Estimated by a model fitted to DFT

A-lanthana, N at an interstitial site complexed with Ni at an interstitial site (Nᵢ–Niᵢ) / ML-estimated HSE06 / binding energy (positive if they attract) (between neutral defects): 1.03 eV
2H-molybdenum disulphide, F-on-S substitution complexed with Na at an interstitial site (F_S–Naᵢ) / ML-predicted HSE06 / binding energy (positive if they attract) (between neutral defects): 0.8 eV
monoclinic zirconium dioxide, B-on-Zr substitution complexed with a Cl-on-O substitution (B_Zr–Cl_O) / ML-HSE06 (remark: shallow levels aren't counted) / transition level above valence band (+4/+2): 0.75 eV
monoclinic hafnia [No. 14], Be-on-Hf substitution complexed with a Sn-on-Hf substitution (Be_Hf–Sn_Hf) / ML-estimated HSE06 (remark: shallow levels aren't counted) / transition level above valence band (+1/0): 0.73 eV
GaN (gallium nitride), Br-on-N substitution complexed with a Li-on-Ga substitution (Br_N–Li_Ga) / ML-predicted HSE06 / binding energy (positive if they attract) (Br_N(+2) + Li_Ga(-1) → Br_N–Li_Ga(+1)): 2.21 eV
ordered zinc blende Si₀.₅Ge₀.₅ [No. 216], interstitial Zn (Znᵢ) diffusion, +1 charge state / ML-predicted r2SCAN / migration barrier: 0.48 eV
rutile tin dioxide [No. 136], migration of the As_Sn–v_Sn pair, -3 charge state / ML-HSE06 / migration barrier: 3.04 eV
cubic Sc2O3 [Ia-3], Al on Sc's site next to Hf on Sc's site / ML-HSE06 (remark: shallow levels aren't counted) / transition level below conduction band (-1/-2): 0.01 eV
alpha-quartz GeO2 [P3121], interstitial Cl next to interstitial Co / surrogate HSE06 / binding energy (positive if they attract) (Fermi level at mid-gap): 0.36 eV
4H-silicon carbide [No. 186], Si antisite on the C site complexed with a Te-on-C substitution (Si_C–Te_C) / ML-HSE06 (remark: shallow levels aren't counted) / transition level below conduction band (+2/0): 0.77 eV
InP (indium phosphide), F-on-P substitution complexed with a Sn-on-In substitution (F_P–Sn_In) / ML-predicted HSE06 / binding energy (positive if they attract) (F_P(+2) + Sn_In(+1) → F_P–Sn_In(+3)): -0.7 eV
α-aluminum oxide, Ba-on-Al substitution complexed with a native O interstitial (Ba_Al–Oᵢ) / ML-HSE06 / binding energy (positive if they attract) (Ba_Al(+1) + O_i(+1) → Ba_Al–O_i(+2)): 1.08 eV
Ni [Fm-3m], S migration by the vacancy mechanism, fcc, on Ni's site, paired with a vacancy of Ni / ML-estimated r2SCAN / migration barrier: 1.13 eV
wurtzite ZnO [P63mc], C on Zn's site next to F on O's site / ML-estimated HSE06 / binding energy (positive if they attract) (between neutral defects): 0.95 eV
HfZrO4 [Pc], S on O's site next to Si on Hf's site, an ordered alloy / estimated HSE06 / binding energy (positive if they attract) (S_O(0) + Si_Hf(0) → S_O–Si_Hf(0)): 1.68 eV
alpha-calcium fluoride, Hf-on-Ca substitution complexed with a Na-on-Ca substitution (Hf_Ca–Na_Ca) / ML-predicted HSE06 / binding energy (positive if they attract) (Hf_Ca(-1) + Na_Ca(-1) → Hf_Ca–Na_Ca(-2)): -0.2 eV
diamond cubic Si [Fd-3m], Mg on Si's site next to interstitial Fe / ML-HSE06 (remark: shallow levels aren't counted) / transition level above valence band (0/-1): 0.69 eV
hafnon (hafnium silicate), Te-on-O substitution complexed with a Hf vacancy defect (Te_O–v_Hf) / estimated HSE06 (remark: shallow levels aren't counted) / transition level above valence band (+2/0): 1.97 eV
AlN (aluminum nitride), As-on-N substitution complexed with a Zr-on-Al substitution (As_N–Zr_Al) / surrogate HSE06 / binding energy (positive if they attract) (As_N(+1) + Zr_Al(+1) → As_N–Zr_Al(+2)): -0.38 eV
diamond-cubic carbon [No. 227], migration of the Be_C–v_C pair, -2 charge state / ML-predicted HSE06 / migration barrier: 5.23 eV
β-Ga2O3 [C2/m], Be on Ga's site next to interstitial F / ML-predicted HSE06 (remark: shallow levels aren't counted) / transition level above valence band (0/-1): 1.57 eV
rhombohedral LaAlO3 [R-3c], Cd on Al's site next to Mg on La's site / surrogate HSE06 / binding energy (positive if they attract) (between neutral defects): 0.87 eV
alpha-quartz silica, Zn-on-Si substitution complexed with H at an interstitial site (Zn_Si–Hᵢ) / surrogate HSE06 (remark: shallow levels aren't counted) / transition level above valence band (-1/-3): 7.5 eV
zinc-blende GaP [F-43m], B on Ga's site next to C on Ga's site / estimated HSE06 / binding energy (positive if they attract) (between neutral defects): 0.09 eV